Surrogate-model predictions

compound; theory; remark; interfacial work of separation [J/m2]
Sr(001) on cubic perovskite-type KTaO₃(110); surrogate r2SCAN+rVV10; this method failed a lab check: a work of adhesion's change between two substrates; 1.1
Sr(111) on GeO2(100) (rutile structure); surrogate r2SCAN+rVV10; this method failed a lab check: a work of adhesion's change between two substrates; 2.4
P-4m2 AlGaAs2(112) [zincblende (110)] on Pnma SrHfO3(010); surrogate r2SCAN+rVV10; -; 1
cubic MgCu₂(100) on rhombohedral Cr₂O₃(101̄1); surrogate r2SCAN+rVV10; this method failed a lab check: work of separation; 2.8
TaN(112̄0) [P6̄2m] on orthorhombic FeAl₃Si₂(001); surrogate r2SCAN+rVV10; -; 2.8
orthorhombic CuSbS₂(001) on cubic KCl(100); surrogate r2SCAN+rVV10; -; 0.2
cubic Pt(111) on orthorhombic Rb₂PtS₂(011); surrogate r2SCAN+rVV10; this method failed a lab check: work of separation; 1
cubic NdPt₂(100) on orthorhombic Pd₇Se₄(010); surrogate r2SCAN+rVV10; -; 2.9
Pnma TiSi(001) on P6/mmm Li3N(10-10); surrogate r2SCAN+rVV10; this method failed a lab check: work of separation; 1.8
cubic BaNbO₃(111) on trigonal PtSe₂(0001); surrogate r2SCAN+rVV10; -; 1.9
cubic Pt(111) on monoclinic PrCuS₂(001); surrogate r2SCAN+rVV10; this method failed a lab check: work of separation; 2
cubic NbN(100) on cubic Cr(100); surrogate r2SCAN+rVV10; -; 1.9
tetragonal CoGa₃(001) on rhombohedral Ti₈C₅(011̄2); surrogate r2SCAN+rVV10; -; 3.1
orthorhombic LaBO₃(011) on trigonal MgBe₂N₂(0001); surrogate r2SCAN+rVV10; -; 0.7
tetragonal PrOI(001) on cubic BaZrO₃(100); surrogate r2SCAN+rVV10; -; 0.4
Cmcm TaB(001) on P63/mmc Hf(10-11); surrogate r2SCAN+rVV10; -; 4.7